Estimates, from a fitted model

Columns: ML-estimated atomic volume [Å³/atom]; ML-estimated thermal conductivity [W/(m K)]
ZnH15I5O6 is 15.90 1.03
K3Er2I9 is 42.4 0.53
Li1.61Na0.39IrO3 is 9.61 3.62
C10H8Br2S3 is 13.40 2.25
AgCuCsN2O7 is 14.69 0.95
Ho4SNi2Ge4 is 18.83 9.3
HfTe2S8O2F14 is 18.83 0.87
C5TiBrOMn is 16.38 6.6
Cs2C2O5N8H2 is 14.38 1.11
Fe2BaP2H6O12 is 10.48 2.71
GaCsS2O6 is 16.42 1.82
CrKI3 is 36.8 0.52
CsInW2O8 is 19.65 2.48
CuEuOTe is 19.57 2.14
Ru4Bi12Ba is 26.8 0.77
NdNa2K5F10 is 17.04 1.31